Values estimated by a neural network for materials that may not exist (not calculations):

crystal  space group  case  functional  remark  result
BaCa2O3  P3  interstitial Ba, in the growth that favours it most  ML-r2SCAN with HSE06 band edges  further charges may be stable  ΔHf (EF = E_VBM + Eg/2) 3.57 eV
crystalline Ni3Pt gate on Al2O3  -  -  ML-r2SCAN meta-GGA  a learned potential made the glass; this method failed a lab check  Φm,eff 5.00 eV
In0.0625Ga0.9375P/ZnSe0.6875Te0.3125 on Si(001)  -  -  ML-HSE06 + SOC  this method failed a lab check  valence-band edge of the first layer above that of the second layer -0.29 eV
interface between W2B and AlAs (110)  -  -  ML-r2SCAN meta-GGA  -  interface energy 2.18 J/m²
orthorhombic Mo2C (010) covered by hexagonal Ti (0001)  -  -  ML-r2SCAN+rVV10  this method failed a lab check  ideal work of separation (W_sep) 5.70 J/m²
BaTiSe3  Pnma, no. 62  -  ML-r2SCAN meta-GGA  -  estimated electronic band gap 0.07 eV
amorphous Ni43W41La16 oxide  -  -  ML-r2SCAN+rVV10  a learned potential made the glass  mass density (ρ) 6.17 g/cm³
interface between Cu2Sb and Ge (111)  -  -  ML-r2SCAN with HSE06 band edges  this method failed a lab check  Schottky barrier to the conduction band 0.58 eV
Ca0.5Pb0.5HfO3–KNbO3 heterointerface (substrate: PbSnO3(001))  -  -  an ML model of a dielectric-dependent hybrid + SOC  this method failed a lab check  conduction-band edge of the second layer above that of the first layer -2.40 eV
Si29C31  Cm, no. 8  -  ML-r2SCAN meta-GGA  -  hole effective mass 0.87 mₑ
GeSbAuSe3  P21/m  -  ML-r2SCAN+rVV10  -  hole effective mass 0.40 mₑ
amorphous Fe71B13Nb16  -  -  ML-r2SCAN meta-GGA  a learned potential made the glass  mass density (ρ) 7.72 g/cm³
BaTi2O5  Pnma  Mn on Ti's site  ML-r2SCAN with HSE06 band edges  further charges may be stable  (+1/0) charge transition level above the VBM 1.41 eV
CMoNiPd2  R3m, no. 160  -  ML-r2SCAN meta-GGA  -  ΔHf 0.02 eV/atom
YTaO4  C2/c  -  ML-r2SCAN meta-GGA  -  electron effective mass m* 1.64 mₑ
Ti6TaIn(0001) surface  R-3m, no. 166  -  ML-RPBE  -  CH3 adsorption energy using the revised PBE functional of Hammer, Hansen and Nørskov -0.15 eV